A fitted model's guesses for possibly hypothetical materials (not calculations).

Q: What does ML-HSE06 on a learned potential's paths give for Sc migration by the vacancy mechanism in Sc2O3 (space group Ia-3) (charge: 3, path: the easiest)?
A: The diffusion barrier is 2.3 eV.

Q: What does ML-r²SCAN+rVV10 on a learned potential's paths give for Si vacancy (V_Si) diffusion in Sc₂Re₃SiOsPt₆ (space group C2/m, #12) (path: the easiest)?
A: The diffusion barrier is 2.3 eV.

Task: estimate the ML-HSE06 on a learned potential's paths result for O vacancy (V_O) diffusion in C₁₄H₁₂N₂O₄ (space group R3̄, #148) (ion charge: -2, path: the easiest).
Answer: diffusion barrier 1.1 eV

Q: What does ML-r²SCAN on a learned potential's paths give for O vacancy (V_O) diffusion in SbInO₃ (space group Pna2₁, #33) (ion charge: -2, path: the easiest)?
A: The diffusion barrier is 0.6 eV.

Q: What does ML-r²SCAN on a learned potential's paths give for H diffusing interstitially in C₇H₉ClN₄O (space group P1̄, #2) (ion charge: 2, path: the easiest)?
A: The diffusion barrier is 0.5 eV.

Q: What does ML-HSE06 on a learned potential's paths give for S diffusing interstitially in CdS (space group P6₃mc, #186) (path: the easiest)?
A: The diffusion barrier is 0.5 eV.

Task: estimate the ML-HSE06 on a learned potential's paths result for S vacancy (V_S) diffusion in Al₂LiPS₂ (space group I4̄m2, #119) (path: the easiest).
Answer: diffusion barrier 1.6 eV

Task: estimate the ML-r²SCAN on a learned potential's paths result for Hf migration by the vacancy mechanism in HfMnB4 (space group Cmmm) (path: the easiest).
Answer: diffusion barrier 4.2 eV